Formula; Symmetry; System; Theory; Remark; Result
(001) triclinic Sr5Ti3Tc2O15 surface; P-1; from the bulk band edges; ML-HSE06; -; ionization energy 4.49 eV
orthorhombic Ca2Cu3O5; Cmmm; -; ML-r²SCAN; without LO-TO splitting; highest zone-center phonon 629 cm⁻¹
Sc6N3As; P21/m; -; ML-r²SCAN; -; estimated band gap 0.00 eV
junction between In0.3125Ga0.6875As0.4375P0.5625 and Al0.9375In0.0625As, (110) orientation, at the in-plane lattice constant of Ge; -; -; ML-HSE06 + spin-orbit coupling; this method failed a lab check; hole barrier from the first layer into the second 0.27 eV
hexagonal SrMg2Cu9; P63/mmc; -; ML-r²SCAN; -; plasma frequency 4.88 eV
junction between Al0.5In0.5P and GaP0.8125As0.1875, (001) orientation, at the in-plane lattice constant of GaAs; -; -; ML-HSE06 + spin-orbit coupling; this method failed a lab check; electron barrier from the first layer into the second -0.03 eV
P-6m2 WN(0001) on Pmn21 AgCd2GaS4(100); -; -; ML-r2SCAN+rVV10 with HSE06 band edges; this method failed a lab check; electron barrier 0.30 eV
orthorhombic CsAgGeSe3; Imm2; -; ML-HSEsol; -; estimated band gap 1.46 eV
ZnBeTe2; Pmn21; Sc on Be's site, in the growth that favours it most; ML-r2SCAN+rVV10 with HSE06 band edges; further charges may be stable; formation energy with Fermi level in mid gap 1.69 eV
tetragonal Ba2Th2CrWN8; I41/a; -; ML-r²SCAN; -; bulk modulus 120 GPa
Cu(111)/BaMg2P2(0001) stack; -; -; ML-r2SCAN+rVV10 with HSE06 band edges; this method failed a lab check; electron barrier 0.31 eV
triclinic Na2TlUBr8; P1; -; ML-HSE06; -; estimated band gap 2.26 eV